Surrogate-model predictions

Within ML-estimated r²SCAN+rVV10, I4/mmm Ba4As2O(001) on I4/mcm Ba3SiO5(001) is found to have a work of interfacial separation of 1.19 J/m2.
Within ML-estimated r²SCAN+rVV10, SnSe2(0001) [P-3m1] with an YAg(111) [Pm-3m] overlayer (remark: this method failed a lab check: work of separation) is found to have a work of interfacial separation of 3.93 J/m2.
Fe4N(100) [Pm-3m] with an ErMg(100) [Pm-3m] overlayer was studied in ML-estimated r²SCAN+rVV10, where its work of interfacial separation equals 3.2 J/m2.
Within ML-estimated r²SCAN+rVV10, P-3m1 Tm2O2S(0001) on Fd-3m Si(111) is found to have a work of interfacial separation of 1.84 J/m2.
Nd2O2S(0001) [P-3m1] with a KH(100) [Fm-3m] overlayer was studied in ML-estimated r²SCAN+rVV10, where its work of interfacial separation equals 0.4 J/m2.
Within ML-estimated r²SCAN+rVV10, GaSb(110) [F-43m] with a B2O3(01-11) [P3121] overlayer is found to have a work of interfacial separation of 0.22 J/m2.
Within ML-estimated r²SCAN+rVV10, SrMg2Sb2(0001) [P-3m1] with a ScPd3(100) [Pm-3m] overlayer (remark: this method failed a lab check: work of separation) is found to have a work of interfacial separation of 1.97 J/m2.
R-3 Pd20Te7(01-12) on Fm-3m Rh(110) was studied in ML-estimated r²SCAN+rVV10, where its work of interfacial separation equals 3.3 J/m2.